Surrogate-model predictions for real and hypothetical materials.

formula & space group & functional & result \\
\hline
Mn6W5Fe & Immm & ML-DFT (r2SCAN) & plasma frequency 3.19 eV \\
MgPdAg6 & Pmm2 & ML-DFT (r2SCAN) & plasma frequency 7.18 eV \\
TaTi3Co6Ag3Au4 & P-6m2 & ML-DFT (r2SCAN) & plasma frequency 2.51 eV \\
orthorhombic La$_{6}$Fe$_{2}$Au & Immm & ML-DFT (r2SCAN) & plasma frequency 1.84 eV \\
monoclinic YFeGa$_{4}$ & P2$_{1}$/m & ML-DFT (r2SCAN) & plasma frequency 2.38 eV \\
Ti2Pt3In & Cmmm & ML-DFT (r2SCAN) & plasma frequency 3.25 eV \\
TaHf3Be4Ge4 & P-6m2 & ML-DFT (r2SCAN) & plasma energy in r2SCAN 3.85 eV \\
Pt3Cu12La & P4/mmm & ML-DFT (r2SCAN) & plasma frequency 4.39 eV \\